Approximate values from a learned model for possibly hypothetical materials.

crystal, functional, remark, electron barrier [eV]
Fd-3m LiZn(100) on I4/mmm SnF4(001), ML-r²SCAN+rVV10 with HSE06 band edges, this method failed a lab check, -0.10
Cu(110) (Fm3̄m) deposited on Mg₂Ge(111) (Fm3̄m), ML-r²SCAN+rVV10 with HSE06 band edges, this method failed a lab check, 0.02
LaGa₂(0001) (P6/mmm) deposited on MgS(100) (Fm3̄m), ML-r²SCAN+rVV10 with HSE06 band edges, this method failed a lab check, 0.44
Re(0001) (P6₃/mmc) deposited on MgSe(100) (Fm3̄m), ML-r²SCAN+rVV10 with HSE06 band edges, this method failed a lab check, 0.02
Pm-3m RuAl(100) on Pm-3m PbTiO3(100), ML-r²SCAN+rVV10 with HSE06 band edges, this method failed a lab check, 0.58
"Pt(110) (Fm3̄m) deposited on Rb₂O(111) (Fm3̄m), lattice match 3", ML-r²SCAN+rVV10 with HSE06 band edges, this method failed a lab check, 1.86
NdGa₂(101̄1) (P6/mmm) deposited on GaP(110) (F4̄3m), ML-r²SCAN+rVV10 with HSE06 band edges, this method failed a lab check; 4f levels left out, 1.21
"Cmcm NiB(010) on P-3m1 SrMg2As2(10-11), fit 4", ML-r²SCAN+rVV10 with HSE06 band edges, this method failed a lab check, 1.06
VN(100) (Fm3̄m) deposited on MoS₂(0001) (R3m), ML-r²SCAN+rVV10 with HSE06 band edges, this method failed a lab check, 0.25
"P42/mnm TaO2(100) on P63mc AlN(11-20), fit 2", ML-r²SCAN+rVV10 with HSE06 band edges, this method failed a lab check, 2.22
Bi₂Ir₂O₇(100) (Fd3̄m) deposited on SnS₂(0001) (P3̄m1), ML-r²SCAN+rVV10 with HSE06 band edges, this method failed a lab check, 0.29
W(110) (Im3̄m) deposited on BiGaO₃(001) (Pcca), ML-r²SCAN+rVV10 with HSE06 band edges, this method failed a lab check, 0.80
Cu(100) (Fm3̄m) deposited on CaMg₂As₂(0001) (P3̄m1), ML-r²SCAN+rVV10 with HSE06 band edges, this method failed a lab check, 0.79
R-3c Ni3C(01-12) on P-1 HfZrO4(101) [baddeleyite (-101)], ML-r²SCAN+rVV10 with HSE06 band edges, this method failed a lab check, 1.75
Hf₅Te₄(110) (I4/m) deposited on KF(100) (Fm3̄m), ML-r²SCAN+rVV10 with HSE06 band edges, this method failed a lab check, 1.31
"Sc₃InN(110) (Pm3̄m) deposited on SiC(110) (F4̄3m), lattice match 2", ML-r²SCAN+rVV10 with HSE06 band edges, this method failed a lab check, 0.56
Ta₂C(0001) (P3̄m1) deposited on Ag₃AsSe₃(112̄0) (R3c), ML-r²SCAN+rVV10 with HSE06 band edges, this method failed a lab check, 1.03
TaC(100) (Fm3̄m) deposited on CuAlO₂(011̄2) (R3̄m), ML-r²SCAN+rVV10 with HSE06 band edges, this method failed a lab check, 1.20
In(101) (I4/mmm) deposited on Pb₂ZrTiO₆(100) (I4mm) [perovskite (110)], ML-r²SCAN+rVV10 with HSE06 band edges, this method failed a lab check, 0.71
Fm-3m ScAs(100) on Cmce Ba2PdF6(111), ML-r²SCAN+rVV10 with HSE06 band edges, this method failed a lab check, 1.06
P-6m2 LiPd(10-11) on Pnma SrZnO2(001), ML-r²SCAN+rVV10 with HSE06 band edges, this method failed a lab check, 0.62
TiC(100) (Fm3̄m) deposited on InSe(0001) (P6₃/mmc), ML-r²SCAN+rVV10 with HSE06 band edges, this method failed a lab check, -0.06
"CoPt(001) (P4/mmm) deposited on Bi₂Al₄O₉(100) (Pbam), lattice match 3", ML-r²SCAN+rVV10 with HSE06 band edges, this method failed a lab check, 1.83
ScRh₃(111) (Pm3̄m) deposited on ZrSiO₄(110) (I4₁/amd), ML-r²SCAN+rVV10 with HSE06 band edges, this method failed a lab check, 1.88
Nb(100) (Im3̄m) deposited on KF(100) (Fm3̄m), ML-r²SCAN+rVV10 with HSE06 band edges, this method failed a lab check, 1.07
Nb₂GaC(0001) (P6₃/mmc) deposited on CdZnTe₂(112) (P4̄m2) [zincblende (110)], ML-r²SCAN+rVV10 with HSE06 band edges, this method failed a lab check, 0.20
MoTe₂(001) (P2₁/m) deposited on GeSb₂Te₄(0001) (R3̄m), ML-r²SCAN+rVV10 with HSE06 band edges, this method failed a lab check, 0.24
I41md TaAs(101) on F-43m ZnS(100), ML-r²SCAN+rVV10 with HSE06 band edges, this method failed a lab check, 1.59
TaAs₂(201̄) (C2/m) deposited on PtO₂(110) (Pnnm), ML-r²SCAN+rVV10 with HSE06 band edges, this method failed a lab check, 0.83
WN(0001) (P6̄m2) deposited on ZrO₂(110) (Pca2₁), ML-r²SCAN+rVV10 with HSE06 band edges, this method failed a lab check, 1.40
I4/mcm Mo5Si3(110) on Cmc21 Zn2PN3(100), ML-r²SCAN+rVV10 with HSE06 band edges, this method failed a lab check, 2.00
TbTe(100) (Fm3̄m) deposited on Ba₂GeO₄(101̄) (P2₁/c), ML-r²SCAN+rVV10 with HSE06 band edges, this method failed a lab check; 4f levels left out, 1.04